Surrogate-model predictions

| Crystal | Space group | System | Functional | Remark | Result |
|---|---|---|---|---|---|
| bixbyite In2O3 | - | O-site C with an adjacent O vacancy, q = 0 | surrogate HSE06 | - | activation energy for migration 1.99 eV |
| Cu | - | Cr_Cu-V_Cu pair, fcc | ML-r2SCAN | - | diffusion barrier 0.76 eV |
| α-quartz SiO2 | - | substitutional Hf on the Si site directly beside one Be atom in place of a host Si atom | ML-predicted HSE06 | shallow levels aren't counted | thermodynamic charge transition level (-1/-2) from the valence band 3.35 eV |
| GaP | F-43m | Be in interstitial configuration [+2], zinc-blende | ML-estimated HSE06 | - | migration barrier 0.85 eV |
| ZrO2 | P21/c | Ga atom at an interstitial site [-1], monoclinic | ML-estimated r2SCAN | - | migration barrier 2.14 eV |
| α-GaN | - | Lu on Ga's site next to Ta on Ga's site | surrogate HSE06 | shallow levels aren't counted | thermodynamic charge transition level (+2/+1) from the valence band 2.45 eV |
| polar orthorhombic HfO2 | - | Lu_Hf-N_O complex | estimated HSE06 | - | complex binding energy for total charge +1 0.5 eV |
| zinc-blende GaAs | F-43m | Hf on Ga's site next to interstitial Co | surrogate HSE06 | - | association energy for Hf_Ga(+1) + Co_i(+1) + 2 e⁻ → Hf_Ga–Co_i(0) 0 eV |
| rutile germanium dioxide | P4₂/mnm, no. 136 | defect pair of an oxygen vacancy and a vanadium interstitial | ML-predicted HSE06 | - | Eb for neutral pair from neutral constituents (isolated defects minus complex) 1.77 eV |
| wurtzite ZnO | - | K at an interstitial site in the first coordination shell of Sn on the Zn sublattice | ML-predicted HSE06 | shallow levels aren't counted | transition level above valence band (+3/+2) 1.93 eV |
| InGaZnO4 | P2/m | complex of an Y atom occupying a Ga site and Zr at an In site, an ordered alloy | ML-HSE06 | - | energy gain upon Y_Ga(0) + Zr_In(+1) → Y_Ga–Zr_In(+1) 0.14 eV |
| tetragonal SrTiO3 | - | Mg on Ti's site next to Sn on Sr's site | ML-HSE06 | - | binding energy associated with Mg_Ti(-2) + Sn_Sr(0) → Mg_Ti–Sn_Sr(-2) 0.09 eV |